| Compound | Symmetry | Functional | Remark | Result |
|---|---|---|---|---|
| TiN(001) on IrO2(110) (rutile structure) | - | ML-r2SCAN+rVV10 | this method failed a lab check | reversible work per unit area to separate the interface into two free surfaces 3.0 J/m^2 |
| PN4H8I | P4/nbm | ML-r2SCAN+rVV10 | - | predicted band-gap energy 4.7 eV |
| RbPbV3WO12 | R3m | ML-r²SCAN | - | predicted band-gap energy 3.0 eV |
| Au3 Dy3 Sb4 | I$\bar{4}$3d | ML-r²SCAN | - | static ε$_r$ 31 |